compound	symmetry	theory	effective mass of holes [m0]
rhombohedral KPrS2	R-3m	ML-r2SCAN+rVV10	1.12
BiTeWO6	C2	ML-r2SCAN+U	3.3
triclinic KC6O3NH2Br2	P-1	ML-r2SCAN+rVV10	3.6
orthorhombic Mg3Be4ZnCd2S10	Immm	ML-r2SCAN+rVV10	0.93
monoclinic MgAuCl4	C2/c	ML-r2SCAN+rVV10	6.5
monoclinic Cu3TiO4	C2/m	ML-r2SCAN+U	3.5
LiHg2AlS4	Cmcm	ML-r2SCAN+rVV10	1.12
orthorhombic RbInGa2F8	Pmmn	ML-r2SCAN+rVV10	4.3
monoclinic Li4ScCrInTeO11	P2_1	ML-r2SCAN+rVV10	5.8
orthorhombic Rb2Se	Pnma	ML-r2SCAN+rVV10	3.14
rhombohedral LiMn2AsO6	R3	ML-r2SCAN+U	2.59
monoclinic Ca6Bi2SbP	P2_1/c	ML-r2SCAN+rVV10	1.17
triclinic C4H10N8O6Sr	P-1	ML-r2SCAN+rVV10	12.6
trigonal ZrO(NO3)2	P-31c	ML-r2SCAN+rVV10	7.5
triclinic C5H11NO5S	P-1	ML-r2SCAN+rVV10	12.6
Np3Ag2Pb3O16F5	C2/m	ML-r2SCAN+rVV10	3.7
trigonal NaRhSiO4	P-3m1	ML-r2SCAN	4.6
rhombohedral YBiNi2O6	R3	ML-r2SCAN	7.0
tetragonal NaLiMnSe2	I-4m2	ML-r2SCAN+rVV10	1.43
Be7HgTe7Se	Cm	ML-r2SCAN	0.47
rhombohedral BaPdO3	R-3c	ML-r2SCAN	2.59
CsRbMo4Ir2O16	P-1	ML-r2SCAN	4.0
C15H17Cl2NiO2	P-1	ML-r2SCAN+rVV10	14.7
cubic K2LiInCl6	Fm-3m	ML-r2SCAN	1.83
LiInZrBr6	P-31c	ML-r2SCAN+rVV10	0.52
monoclinic Mg2PuF8	C2/m	ML-r2SCAN	19.8
monoclinic YAsO4	C2/m	ML-r2SCAN+rVV10	4.4
monoclinic SrGe2Te2Se	P2_1/m	ML-r2SCAN+rVV10	0.50
Na9LaFe3CuSe11	P-1	ML-r2SCAN	6.7
C15H18N2O4S	P-1	ML-r2SCAN+rVV10	11.0
monoclinic Lu(OH)2Cl	P2_1/m	ML-r2SCAN+rVV10	1.62
rhombohedral BaPb2(SiO3)2F2	R-3m	ML-r2SCAN+rVV10	2.33